Compound & Symmetry & Functional & Remark & Result \\
\hline
monolayer MoSSe (Se side down) on HfSiS & - & ML-r²SCAN+rVV10 & - & unrelaxed work of separation 0.30 J/m² \\
Fm-3m RbBr(100) on I4/mmm La2O2Te(103) & - & ML-r²SCAN+rVV10 & this method failed a lab check & work of separation 0.44 J/m² \\
Y2AgAu4Al3 & Pmm2 & ML-r2SCAN & - & plasma frequency 4.57 eV \\
In(101)/ZnSiN$_2$(010) & - & ML-r²SCAN+rVV10 with HSE06 band edges & this method failed a lab check & electron barrier 2.24 eV \\
tetragonal Sc$_5$Ru$_4$Au & P4/mmm & ML-r2SCAN & - & predicted band gap 0.00 eV \\
crystalline ZnAlN$_2$/HfO$_2$ interface, with 2 O/nm² at the interface & - & ML-r2SCAN & a learned potential made the glass; this method failed a lab check & effective work function 4.14 eV \\
triclinic Ag$_2$VO$_3$F & P$\bar{1}$ & ML-r²SCAN+rVV10 & - & bulk modulus 77 GPa \\
ZnU(PO4)2 & Pnma & ML-r²SCAN+U & - & hole mass 24.8 m_e \\
Ru host with H solute at T = 600 K & - & ML-r2SCAN & - & free energy of segregation to grain boundaries -0.50 eV \\
orthorhombic Y$_{18}$Ni$_3$Ag$_{11}$Ru$_2$ & Pmm2 & ML-r2SCAN & - & predicted band gap 0.00 eV \\
Ga(010)/BaO-ended BaSnO$_3$(001) interface & - & ML-r²SCAN+rVV10 with HSE06 band edges & - & electron barrier -0.47 eV \\
monoclinic TiFeGaC & Cm & ML-r2SCAN & - & plasma frequency 2.45 eV \\